| compound | space group | system | functional | remark | result |
|---|---|---|---|---|---|
| a-Te-Zr-O (cation ratio Te:Zr = 55:45) | - | - | ML-r2SCAN with HSE06's shift | a learned potential made the glass; this method failed a lab check | predicted band gap energy by the Tauc method 3.8 eV |
| Pt₅Ga₃/α-Ga₂O₃ (0001) interface | - | - | ML-r2SCAN meta-GGA | - | energy per unit interface area 1.1 J/m2 |
| Al₃Pt₄Zr | R3̄m | neutral vacancy on the Al sublattice (V_Al), Al-rich limit | ML-r2SCAN meta-GGA | - | E_f 1.8 eV |
| Cs₂Se₃U | P4̄2c | - | ML-HSE06 hybrid DFT | - | ε∞ 4.5 |
| Er₅Sb₃ | Pnma | - | ML-r2SCAN meta-GGA | 4f levels left out | predicted Eg 0.0 eV |
| B₄MgTi₃ | Cmmm | Mg–Ti exchange defect, charge: 0 | ML-r2SCAN meta-GGA | - | energy cost of swapping two nearby atoms 1.7 eV |
| Cu (111)/1L MoSi₂N₄ | - | - | ML-r2SCAN+rVV10 | - | unrelaxed interfacial cleavage energy 0.4 J/m2 |
| Ca₂GeSrTe₄ | P2/m | - | ML-r2SCAN+rVV10 | - | electron effective mass m* 0.3 mₑ |
| Mo3Sn2C | P4132 | (110) surface | ML-r2SCAN meta-GGA | - | r2SCAN-calculated nitrogen adsorption energy ΔE_N -0.9 eV |
| K₃Mo₂NaO₈ | P3̄m1 | - | ML-HSE06 hybrid DFT | - | ε∞ 2.6 |
| Au₂FeLa₅ | Pbam | - | ML-r2SCAN meta-GGA | - | G 14 GPa |
| Ru₄Sn₂TaY | I4₁/amd | - | ML-r2SCAN meta-GGA | - | Drude plasma frequency 1.2 eV |
| CoHMn₂O₆ | Pmn2₁ | - | ML-r2SCAN meta-GGA | - | ε∞ 8 |
| amorphous silicon magnesium oxide (Si₀.₇₃Mg₀.₂₇O₁.₇₃) | - | - | an ML model of a learned potential | - | ρ_mass 2.4 g cm⁻³ |
| BiInSr₄ (100) surface | Pmmn | - | ML-r2SCAN meta-GGA | - | CO adsorption energy (r2SCAN) -1.3 eV |
| Rb2EuMgSb2 | P-4m2 | - | ML-r2SCAN+rVV10 | - | G 13 GPa |
| LiZnAlO3 | Cc | - | ML-r2SCAN meta-GGA | without LO-TO splitting | ω_max(Γ) 777 cm-1 |
| O₉Rb₄Re₂ | P1 | - | ML-r2SCAN0 | - | static dielectric constant ε0 6.0 |
| BiFeO₃ | Pcca | vacancy on the Fe sublattice (V_Fe), under the most favorable growth conditions for the defect | ML-r2SCAN with HSE06 band edges | further charges may be stable | formation energy (EF = Eg/2) 2.2 eV |
| Y₀.₅Bi₀.₅InO₃/Ba₀.₅Pb₀.₅Zr₀.₇₅Ge₀.₂₅O₃ heterojunction on a (001) GdScO₃ substrate | - | - | an ML model of a dielectric-dependent hybrid + spin-orbit coupling | this method failed a lab check | VBM of Y₀.₅Bi₀.₅InO₃ relative to Ba₀.₅Pb₀.₅Zr₀.₇₅Ge₀.₂₅O₃ 0.4 eV |
| a-C-H-Fe (43 at.% H and 14 at.% Fe, balance C, ρ = 2.395 g/cm³) | - | - | ML-r2SCAN+rVV10 | a learned potential made the glass | modulus of elasticity in tension 263 GPa |
| a-ITZO (In:Zn:Sn = 62:28:10) | - | - | ML-r2SCAN+rVV10 | a learned potential made the glass | modulus of elasticity in tension 108 GPa |
| Co in contact with a-SiO₂ | - | - | ML-r2SCAN meta-GGA | a learned potential made the glass | work of separation with slabs frozen at the interface geometry 1.0 J/m2 |
| In3Mg3Sn8 | Immm | - | ML-r2SCAN meta-GGA | - | Drude plasma frequency 5.9 eV |
| Na₅Se₅U | C2/m | - | ML-HSE06 hybrid DFT | - | predicted Eg 2.1 eV |
| Hg2Nb2O7 | Cmc21 | Nb and Hg on each other's sites, charge: 0 | ML-r2SCAN meta-GGA | - | energy cost of swapping two nearby atoms 2.0 eV |
| GeLi₂O₄Pb | I4̄2m | - | ML-DD-r2SCANH with spin-orbit coupling | - | predicted Eg 4.8 eV |
| AgGa₇Pd₇Sb₈Ti | F4̄3m | - | ML-r2SCAN meta-GGA | - | formation energy per atom -0.4 eV atom⁻¹ |
| Ge₃Ru₉W₇Zr | R3̄m | - | ML-DFT (PBEsol) | - | formation energy per atom -0.1 eV atom⁻¹ |
| Mo (110)/1L α-In₂Se₃ (tetrahedral In down) | - | - | ML-r2SCAN+rVV10 with HSE06 band edges | this method failed a lab check | Schottky barrier height for electrons 0.5 eV |
| BaHgMg₃Te₅ (110) surface | P2₁3 | - | ML-r2SCAN+rVV10 | - | valence band maximum below the vacuum level 5.4 eV |
| β-AlGaO3/β-In0.25Ga1.75O3 on β-Al0.75In0.25GaO3(001) | - | - | an ML model of a dielectric-dependent hybrid + spin-orbit coupling | this method failed a lab check | VBM of β-AlGaO₃ relative to β-In₀.₂₅Ga₁.₇₅O₃ -0.1 eV |